# Surrogate-model predictions for known or invented materials (not calculations)

At the ML-r2SCAN+rVV10 level, LiScU2O4Cl8 [C2/m] shows a largest gap in the vibrational density of states (VDOS) of 189 cm⁻¹.

According to ML-r²SCAN, Y3RhIr2Al2Sn [Amm2] has a total DOS at the Fermi energy of 0.60 per eV per atom.

At the ML-r²SCAN level, Cd3Cr8GeS16 [P-4m2] shows a hole effective mass in the ab plane of 2.9 m_e.

According to ML-r2SCAN+U, Eu2HfVNiO9 [Fdd2] has an elastic tensor component C13 of 102 GPa.

At the ML-r2SCAN+rVV10 shifted to the HSE06 gap level, ordered CsLiS0.5Se0.5 [P4mm] shows an ideal solar cell efficiency for a 0.5 μm thick absorber with direct absorption only of 1 %.

According to ML-r²SCAN, Ba6InZn5 [P3] has an interband part of Im ε(ω) at a photon energy of 5 eV of 3.3.

At the ML-r2SCAN+rVV10 and r2SCAN level, wurtz-kesterite Ag2CdSnS4 shows an effective mass of the hole polaron of 0.9 m_e.

According to ML-r²SCAN, TiRh3Ga2 [P4/mmm] has an elastic tensor component C33 of 293 GPa.

According to ML-r2SCAN+rVV10 and HSE06, Rb2CoS2 [Ibam] has a frequency of the highest polar LO mode of 321 cm⁻¹.

According to ML-r2SCAN with HSE06 band edges, the VGe2–ZnS(001) interface (remark: this method failed a lab check) has a p-type Schottky barrier of 2.0 eV.

At the ML-r²SCAN level, PdCuAl2 [P4/mmm] shows an interband part of Im ε(ω) at a photon energy of 0.5 eV of 15.

According to ML-r²SCAN, ordered CaIrAs0.5P0.5 [Pmc21] has a Poisson's ratio of 0.31.

At the ML-r²SCAN level, Cu2Co3Sn [P-4m2] shows a ρ of 9 g/cm3.

According to ML-r²SCAN, Ba2B3Al5 [P-4m2] has a bare conduction-electron plasma energy Ep of 3.0 eV.

At the ML-r2SCAN+rVV10 with HSE06 band edges level, Fm-3m Ac(111) on P63/mmc Li3P(0001) (remark: this method failed a lab check) shows a p-type Schottky barrier of 1.5 eV.

According to ML-r²SCAN, La2Pd3AlGa4 [P-4m2] has a localised surface plasmon Q factor (−ε1/ε2) for 633 nm light of 0.4.

According to ML-HSE, the LaYCr6O12 (01-12) surface [R-3m] (from the bulk band edges) has an electron affinity (EA) of 2.2 eV.

According to ML-r²SCAN, CsMoSe2F3 [Imma] has a splitting of the top two valence bands of 0.25 eV.

According to ML-r²SCAN, Nb5Ru6Bi [Immm] has an unscreened plasma energy (minimum over polarisation directions) of 2.3 eV.

At the ML-r2SCAN+SOC level, ordered Ba1.5Ca0.5PN3 [Pca21] shows a spin-splitting coefficient αCB of 0.062 eV Å.

At the ML-r²SCAN level, InSi3C3As [Pm] shows a largest thickness-shear coupling k² of 0 %.

At the ML-r²SCAN level, Rb2MoO3(SeO3) [Pnma] (at 300 kelvin) shows a median vg of heat-carrying phonons of 1.7 km s⁻¹.

At the ML-r²SCAN level, Nd3Mn2Al8Ge9 [Cmmm] shows a volume-normalised absorption cross-section of a small spherical particle in water over 700–1350 nm of 3.9 μm²/μm³.

According to ML-r²SCAN, CuZn2Hg2 [I4/mmm] has a cell volume per atom of 17 Å³/atom.